# Learned estimates of DFT results for materials that may not exist

| crystal | theory | remark | valence offset (film less substrate) [eV] |
|---|---|---|---|
| tetragonal nickel fluoride (100)/tetragonal copper gallium diselenide (110) junction | ML-r2SCAN+rVV10 with HSE06 band edges | - | -3.2 |
| fluorite calcium fluoride (111)/tetragonal Ga2AsP(100) [zincblende (110)] junction | ML-r2SCAN+rVV10 with HSE06 band edges | - | -5.7 |
| olivine-type beryllium aluminate (101)/cubic barium sulfide (100) junction | ML-r2SCAN+rVV10 with HSE06 band edges | - | -2.3 |
| Pnma SrCaGe(001) on Fm-3m Cs2ZrCl6(100) | ML-r2SCAN+rVV10 with HSE06 band edges | - | 4.4 |
| trigonal silica(10-10)/cubic calcium selenide (100) junction | ML-r2SCAN+rVV10 with HSE06 band edges | - | -3.2 |
| trigonal neodymium oxyselenide (01-11)/tetragonal lead titanate (100) junction | ML-r2SCAN+rVV10 with HSE06 band edges | 4f levels left out | 0.9 |
| tetragonal HgCdTe2(001) [zincblende (100)]/cubic rubidium auride (110) junction | ML-r2SCAN+rVV10 with HSE06 band edges | - | -0.7 |
| F-43m CdSe(110) on Pnma YScO3(100), fit 2 | ML-r2SCAN+rVV10 with HSE06 band edges | - | 1.6 |
| cubic gallium nitride (110)/rhombohedral RbLaO2(10-14) junction | ML-r2SCAN+rVV10 with HSE06 band edges | - | 0.9 |
| tetragonal InGaP2(112) [zincblende (110)]/rhombohedral RbDyO2(10-11) junction | ML-r2SCAN+rVV10 with HSE06 band edges | 4f levels left out | 1.9 |
| cubic zinc selenide (110)/orthorhombic SrCaGe(001) junction | ML-r2SCAN+rVV10 with HSE06 band edges | - | -1.7 |
| tetragonal copper indium diselenide (101)/rhombohedral magnesium titanate (01-12) junction | ML-r2SCAN+rVV10 with HSE06 band edges | - | 2.9 |
| F-43m BeS(110) on I4/mmm La2O2Te(101) | ML-r2SCAN+rVV10 with HSE06 band edges | - | -3.5 |
| orthorhombic barium disilicate (100)/tetragonal barium titanate (110) junction | ML-r2SCAN+rVV10 with HSE06 band edges | - | -0.6 |
| I4/mmm CaO2(001) on Ia-3 In2O3(100) | ML-r2SCAN+rVV10 with HSE06 band edges | - | 0.6 |
| trigonal SrMg2Sb2(0001)/rhombohedral yttrium iodide (0001) junction | ML-r2SCAN+rVV10 with HSE06 band edges | - | 3.0 |
| Pnma Ca2Ge(100) on Fd-3m ZnAl2S4(110), fit 2 | ML-r2SCAN+rVV10 with HSE06 band edges | - | 2.8 |
| orthorhombic aluminum titanate (010)/orthorhombic calcium sulfate (001) junction, coincidence cell 2 | ML-r2SCAN+rVV10 with HSE06 band edges | - | -0.1 |
| tetragonal AgLaOS(001)/tetragonal copper cadmium tin sulfide (001) junction | ML-r2SCAN+rVV10 with HSE06 band edges | - | 0.2 |
| cubic sodium chloride (100)/tetragonal Ba2OTe(001) junction | ML-r2SCAN+rVV10 with HSE06 band edges | - | -3.1 |
| tetragonal thallium tetrafluoroaluminate (001)/tetragonal tin monoxide (001) junction | ML-r2SCAN+rVV10 with HSE06 band edges | - | -2.7 |
| trigonal boron oxide (10-11)/tetragonal strontium disulfide (112) junction | ML-r2SCAN+rVV10 with HSE06 band edges | - | -5.1 |
| γ-AgI(111)B/cubic silicon(110) junction | ML-r2SCAN+rVV10 with HSE06 band edges | - | -0.6 |
| cubic carbon(110)/rhombohedral RbSmS2(10-14) junction | ML-r2SCAN+rVV10 with HSE06 band edges | 4f levels left out | 0.2 |